{"compound": "InPO4", "space_group": "P3_121, #152", "system": "P self-interstitial (P_i)", "method": "ML-r²SCAN with HSE06 band edges", "remark": "further charges may be stable", "transition level above valence band (+1/0) [eV]": 4.50}
{"compound": "Mn-Pd-Sn compound MnPd2Sn", "space_group": "I4/mmm, #139", "system": "(213) slab", "method": "ML-r2SCAN", "surface energy [J/m2]": 1.26}
{"compound": "iron titanium oxide Fe2Ti4O11", "space_group": "C2/m, #12", "system": "(40-3) slab, from the bulk band edges", "method": "ML-HSE06", "ionization potential [eV]": 7.94}
{"compound": "barium copper zinc germanide BaCuZnGe2", "space_group": "I-4m2, #119", "method": "ML-r2SCAN", "shear modulus [GPa]": 42.4}
{"compound": "vanadium cobalt boride VCo4B4", "space_group": "P4_2/nmc, #137", "system": "vacancy-mediated B self-diffusion, path: the easiest", "method": "ML-r²SCAN on a learned potential's paths", "migration barrier [eV]": 1.28}
{"compound": "amorphous Si0.58Ti0.3Sr0.12O1.88", "method": "an ML model of a learned potential", "density [g/cm³]": 2.94}
{"compound": "IrCd/a-ZrO2 stack", "method": "ML-r2SCAN", "remark": "a learned potential made the glass", "unrelaxed work of separation [J/m²]": 0.81}
{"compound": "Cr5Ir6Al", "space_group": "I4/m", "method": "ML-r2SCAN", "plasma frequency [eV]": 2.82}